Estimates, from a fitted model

Columns: ML-estimated band gap [eV]; ML-estimated volume per atom [Å³]; ML-estimated melting point [K]; ML-estimated thermal conductivity [W/(m K)]; ML-estimated incompressibility [GPa]
AlVO4 3.34, 11.49, 1476, 4.4, 120
lithium silver tantalum sulfide Li0.05Ag1.95TaS3 1.73, 21.2, 1109, 0.57, 42.7
ordered Mg0.75Zn0.25Cl2 6.83, 22.5, 837, 1.8, 25.4
ordered Mg0.5Zn0.5SiAs2 1.86, 22.3, 1303, 7.9, 71
Rb2B4S7 3.28, 23.0, 749, 2.2, 16.7
NaC6Cl6 3.76, 19.22, 519, 1.6, 11.9
CdBi2Te4 0.30, 32.8, 906, 0.9, 35.8
K3NaGe3Se8 2.29, 29.3, 800, 0.75, 16.9